Surrogate-model predictions

When R-3m Pt2Te3(0001) on Pm-3n V3Ge(111) is calculated with surrogate r²SCAN+rVV10, the work of separation per unit area is 2.41 J/m^2.

We ran surrogate r²SCAN+rVV10 on a ScTe(101̄1)/ZrGe₂(010) junction and found that its work of separation per unit area is 1.99 J/m^2.

When P-62m Pt2Ge(10-10) on C2/m Sr2Ru3O10(100) is calculated with surrogate r²SCAN+rVV10, the work of separation per unit area is 1.44 J/m^2.

We ran surrogate r²SCAN+rVV10 on Pmn21 Cu2ZnSiS4(110) on Pnma BiCuS2(001) and found that its work of separation per unit area is 0.4 J/m^2.

When a Zr₃O(101̄1)/Pd₇Se₄(010) junction is calculated with surrogate r²SCAN+rVV10, the work of separation per unit area is 3.92 J/m^2.

We ran surrogate r²SCAN+rVV10 on P42/mnm TaO2(110) on Fm-3m Ca(100) and found that its work of separation per unit area is 2.06 J/m^2.

When an Ir(110)/V₂AlC(0001) junction is calculated with surrogate r²SCAN+rVV10, the work of separation per unit area is 6.22 J/m^2.

We ran surrogate r²SCAN+rVV10 on a BaAgP(0001)/BaS(100) junction and found that its work of separation per unit area is 0.43 J/m^2.

We ran surrogate r²SCAN+rVV10 on an InTaO₄(010)/tetragonal HfO₂(001) junction and found that its work of separation per unit area is 2.68 J/m^2.

When Fm-3m TaN(100) on Fd-3m ZnAl2S4(100) is calculated with surrogate r²SCAN+rVV10 (remark: this method failed a lab check: work of separation), the work of separation per unit area is 1.18 J/m^2.

When a ZrS₂(0001)/MgI₂(0001) junction is calculated with surrogate r²SCAN+rVV10, the work of separation per unit area is 0.23 J/m^2.

When a CuInSe₂(101)/CdGeAs₂(101) junction is calculated with surrogate r²SCAN+rVV10, the work of separation per unit area is 0.5 J/m^2.

We ran surrogate r²SCAN+rVV10 on Fm-3m Al(111) on Fm-3m K2O(111) (remark: this method failed a lab check: work of separation) and found that its work of separation per unit area is 0.39 J/m^2.

When a WB(112)/AlO₂H(100) junction is calculated with surrogate r²SCAN+rVV10 (remark: this method failed a lab check: work of separation), the work of separation per unit area is 0.59 J/m^2.

When a LuRh₂(111)/NiSb(0001) junction is calculated with surrogate r²SCAN+rVV10, the work of separation per unit area is 3.46 J/m^2.

When an In(001)/Xe(100) junction is calculated with surrogate r²SCAN+rVV10 (remark: this method failed a lab check: work of separation), the work of separation per unit area is 0.16 J/m^2.